- Th2LiK3O6 [C2/c, #15]: ML-r2SCAN shifted to the HSE06 gap Abbe number 42.0
- Ga2Co3Si3O12 [Ia-3d, #230]: ML-r2SCAN+U shifted to the HSE06 gap Abbe number 51.5
- C3H5N3O2 [Pna2_1, #33]: ML-r2SCAN+rVV10 shifted to the HSE06 gap Abbe number 43.8
- SrEu(PN2)Br2 [Cm]: ML-r2SCAN shifted to the HSE06 gap Abbe number 13.4